# Machine-learning estimates for materials that may not exist (not calculations)

crystal, space group, system, method, remark, result
orthorhombic VO(PaO4), Pna2_1, -, ML-r2SCAN, -, highest polar longitudinal frequency 1002 cm-1
triclinic NbH10Sr4OS2Cl3, P1, -, ML-r²SCAN+rVV10 shifted to the HSE06 gap, -, birefringence at long wavelengths 0.054
CsKTl2Br4, P2/m, -, ML-r²SCAN+rVV10, -, electron density of states mass 0.54 m_e
tetragonal YIr6Cu, P4/mmm, -, ML-r2SCAN, -, reflectance (dip in reflectance) 60.5 %
trigonal Rb2Pb2Ti2O7, P-3m1, -, ML-r2SCAN, -, volume 19.2 Å³/atom
hexagonal Ti3Rh2IrBa3, P-62m, -, ML-r2SCAN, -, interband ε2 (0.75 eV) 32.4
orthorhombic HfSn2Se4, Pbam, for T = 300 K, ML-r²SCAN+rVV10, -, lattice thermal conductivity 1.43 W/(m K)
orthorhombic SrMg5Pt7, Imm2, -, ML-r2SCAN, -, reflectance (450 nm) 53.0 %
AlF3, P3121, at 300 K, ML-r2SCAN, -, lattice thermal conductivity 9.6 W/(m K)
Pm-3m NdZn(110) on P63mc AlN(11-20), -, -, ML-r²SCAN+rVV10, -, interface dipole -0.46 eV
Ga17Co10Rh6, I4mm, -, ML-r2SCAN, -, cohesive energy 4.22 eV/atom
rhombohedral SrHgO2, R-3m, for T = 300 K, ML-r2SCAN, -, median free path (heat carriers) 65 nm
K3Tb(PO4)2, P-3m1, -, ML-r²SCAN shifted to the HSE06 gap, -, refractive index at 589 nm (across c) 1.62
amorphous 27.3B2O3-48.5GeO2-24.2Al2O3 (mol%), -, -, ML-r²SCAN+rVV10, a learned potential made the glass, mean bond length 1.658 Å
GeIBr, Cm, -, ML-r²SCAN+rVV10, -, vibrational free energy (200 K) -26.5 meV/atom
rhombohedral TlScSe2, R-3m, -, ML-r²SCAN+rVV10, -, vibrational free energy (1000 K) -493 meV/atom
C12H16CaCs2N12O16, C2/m, -, ML-r²SCAN+rVV10, -, cohesive energy 4.95 eV/atom
orthorhombic La2NiGaSe5, Cmc2_1, "nickel vacancy, at the allowed chemical potentials that minimize its formation energy", ML-r²SCAN with HSE06 band edges, further charges may be stable, formation energy with Fermi level at valence band top (charge +1) 0.68 eV
BaCu3Ge2, P63/mmc, -, ML-r2SCAN, -, unscreened plasma energy of free electrons 4.86 eV
CaS2Sb3, P4/mmm, -, ML-r2SCAN, -, interband ε2 (3 eV) 8.4
tetragonal Sr4BiPO, I4mm, -, ML-r2SCAN, -, mean phonon frequency 143 cm-1
film of I-42d ZnSnSb2(110) on Fd-3m Si(111), -, -, ML-r²SCAN+rVV10 with HSE06 band edges, -, conduction offset (film less substrate) -0.35 eV
orthorhombic Cs2NiBrF3, Amm2, -, ML-r²SCAN+rVV10, -, cohesive energy 3.84 eV/atom
trigonal Ba5Ta4O15, P-3c1, -, ML-r2SCAN, -, hole mass (in the ab plane) 3.2 m_e